About these data: all values are estimated by a machine-learned model of the named method and are neither calculated nor measured. Some random noise has been added.

With the ML-estimated HSE06 functional, the neutral-pair binding energy for the In_Ge substitutional defect and one Co atom in an interstitial position in adjacent positions in the rutile GeO2 lattice works out to about 4.2 eV.
The ML-estimated HSE06 number for the defect-defect binding energy of a pair of adjacent defects in crystalline InGaZnO4, with Ga and Zn ordered in rows comprising interstitial Cr and Ta at an interstitial site (remark: all defects neutral) is 0.84 eV.
We consider a pair of adjacent defects in rhombohedral LaAlO3 comprising Au occupying one La site and one Au atom in place of a host Al atom (remark: all defects neutral), for which the ML-estimated HSE06 defect-pair binding energy is about 0.8 eV.
In this work, the binding energy for a pair of adjacent defects in AlAs (F-43m) comprising the O_i defect and Se on the As sublattice (remark: all defects neutral) at the ML-estimated HSE06 level is about 2.11 eV.
At the ML-estimated HSE06 level, the pair binding energy (energy of the isolated neutral defects minus that of the neutral pair) for one Ni atom in place of a host La atom and the Au interstitial side by side in hexagonal La2O3 is 2.7 eV.
The ML-estimated HSE06 data give the pair stabilization energy (energy saved by combining two neutral defects into a neutral complex) for the Be-on-La substitution with C occupying one O site as its nearest neighbour in hexagonal La2O3 as about 1.3 eV.
Entry for the nearest-neighbour pair of F at a site normally held by C and H on the C sublattice in diamond: ML-estimated HSE06 pairing energy (isolated neutral defects minus neutral pair, positive if bound) = about 6.5 eV.
ML-estimated HSE06 puts the binding energy (drop in energy from two distant neutral defects to one neutral pair) for substitutional La on the Ge site and one Bi atom in place of a host O atom on neighbouring sites in quartz-type GeO2 at about 3.3 eV.
